Here, Co1.8Ni0.2Zn11 has an ML-estimated Young's modulus of 141 GPa. Here, Sr4V2O9 has an ML-estimated band gap energy of 2.61 electronvolts.